Estimates from a network trained on simulations for materials that may not exist:

crystal	theory	remark	mass density ρ_m [g/cm³]
a-B₁₉.₄Si₉.₅Hf₇.₇O₆₃.₄	ML-r2SCAN+rVV10	a learned potential made the glass	3.56
amorphous Ti65Hf35 oxynitride with 11% N	ML-r2SCAN+rVV10	a learned potential made the glass	6.15
a-AlFeSbSe (atomic ratio Al:Fe:Sb:Se = 27:5:13:55)	ML-r2SCAN+rVV10	a learned potential made the glass	4.32
a-Si–Y–O–N (36.8 at.% Si, 1.9 at.% Y, 30.6 at.% O and 30.6 at.% N)	ML-r2SCAN+rVV10	a learned potential made the glass	2.88
amorphous Te79Ta21 oxide	ML-r2SCAN+rVV10	a learned potential made the glass	6.00
a-Zr–Si–O–N (18.3 at.% Zr, 18.3 at.% Si, 44.4 at.% O and 19 at.% N)	ML-r2SCAN+rVV10	a learned potential made the glass	4.16
amorphous Si81Co19 oxide	ML-r2SCAN+rVV10	a learned potential made the glass	2.54
a-Ta₁₇.₄Si₁₁.₃Ti₁.₈O₆₉.₆	ML-r2SCAN+rVV10	a learned potential made the glass	5.39
a-Al–Si–Hf–O–N (18.4 at.% Al, 11.6 at.% Si, 10 at.% Hf, 38.4 at.% O and 21.6 at.% N)	ML-r2SCAN+rVV10	a learned potential made the glass	5.01
amorphous Fe64Ni28Zr8	ML-DFT (r2SCAN)	a learned potential made the glass	7.91
a-GeSbTeSe (atomic ratio Ge:Sb:Te:Se = 12:9:7:72)	ML-r2SCAN+rVV10	a learned potential made the glass	4.57
amorphous As26Ge26In37S11	ML-r2SCAN+rVV10	a learned potential made the glass	5.76
a-Si₂₈.₈Ba₄.₆B₁.₈O₆₄.₉	ML-r2SCAN+rVV10	a learned potential made the glass	2.74
a-SiPSe (atomic ratio Si:P:Se = 21:61:18)	ML-r2SCAN+rVV10	a learned potential made the glass	2.92
a-Ta₂₀.₅₇Bi₁₀.₇₆Nb₀.₃₂O₆₈.₃₅	ML-r2SCAN+rVV10	a learned potential made the glass	8.08
FeCoZn metallic glass (atomic ratio Fe:Co:Zn = 55:30:15)	ML-DFT (r2SCAN)	a learned potential made the glass	8.01